Sc$_{2}$Al$_{2}$InF [I4/mmm, #139] / ML-r²SCAN / interband imaginary permittivity ε″ at 3 eV 12.8
LiAmS2 [R-3m] / ML-r²SCAN / interband imaginary permittivity ε″ at 3 eV 2.21
La6CoIn [C2/m] / ML-r²SCAN / interband imaginary permittivity ε″ at 3 eV 12.2
La$_{2}$BeGeN [P6mm, #183] / ML-r²SCAN / interband imaginary permittivity ε″ at 3 eV 10.1
Sc5Co5Ni6Sn4 [P3m1] / ML-r²SCAN / interband imaginary permittivity ε″ at 3 eV 13.5
La2Rh3MnSi4 [P-4m2] / ML-r²SCAN / interband imaginary permittivity ε″ at 3 eV 10.9
SrMgAl2Au4 [R-3m] / ML-r²SCAN / interband imaginary permittivity ε″ at 3 eV 8.4
ZrCoRu [Imma, #74] / ML-r²SCAN / interband imaginary permittivity ε″ at 3 eV 20.9
Sc$_{5}$Co$_{4}$Cu [P4/mmm, #123] / ML-r²SCAN / interband imaginary permittivity ε″ at 3 eV 14.4
Zr$_{2}$MgSi$_{3}$ [Fmmm, #69] / ML-r²SCAN / interband imaginary permittivity ε″ at 3 eV 15.9
ordered Ba$_{0.5}$Sr$_{0.5}$Cu$_{2}$ [Immm, #71] / ML-r²SCAN / interband imaginary permittivity ε″ at 3 eV 8.3
RuLa$_{2}$Ag$_{4}$As$_{4}$ [Pmmm, #47] / ML-r²SCAN / interband imaginary permittivity ε″ at 3 eV 14.0
LaHf4In5 [P4/mmm] / ML-r²SCAN / interband imaginary permittivity ε″ at 3 eV 15.4
Zr10CrIn3Co6 [P-6m2] / ML-r²SCAN / interband imaginary permittivity ε″ at 3 eV 17.8
ZnIn6Bi [C2/m] / ML-r²SCAN / interband imaginary permittivity ε″ at 3 eV 7.18
Au$_{4}$InSn [Pmc2$_{1}$, #26] / ML-r²SCAN / interband imaginary permittivity ε″ at 3 eV 8.2
VMoRhSc [Pmmm, #47] / ML-r²SCAN / interband imaginary permittivity ε″ at 3 eV 19.4
SrY$_{12}$Al$_{2}$Cu$_{5}$Ag$_{3}$ [P1, #1] / ML-r²SCAN / interband imaginary permittivity ε″ at 3 eV 8.5
Sr$_{2}$Ta$_{4}$Zn$_{6}$SiGe$_{3}$ [P-62m, #189] / ML-r²SCAN / interband imaginary permittivity ε″ at 3 eV 15.8
Mo2Fe3 [I4/mmm] / ML-r²SCAN / interband imaginary permittivity ε″ at 3 eV 24.9
ScGaNiSnRh$_{4}$ [P4mm, #99] / ML-r²SCAN / interband imaginary permittivity ε″ at 3 eV 15.7
Sn$_{8}$CTe$_{3}$S$_{3}$ [R-3m, #166] / ML-r2SCAN+rVV10 / interband imaginary permittivity ε″ at 3 eV 21.0
ScMgAuSn [Pmmm, #47] / ML-r²SCAN / interband imaginary permittivity ε″ at 3 eV 12.6
N$_{2}$Zn$_{3}$Ga$_{4}$Ge [P-4m2, #115] / ML-r²SCAN / interband imaginary permittivity ε″ at 3 eV 17.2